At the ML-r²SCAN level, Tl2CaSiS4 (I-42m) shows an estimated minimum direct band gap of 1.58 eV. At the ML-r²SCAN level, K2SbF5 (Cmcm) shows an estimated minimum direct band gap of 5.45 eV. At the ML-HSE level, Sr3Ga2As4 (C2/c) shows an estimated minimum direct band gap of 1.41 eV. At the ML-r2SCAN+U level, KTl2ScF6 (P42/mnm) shows an estimated minimum direct band gap of 4.94 eV.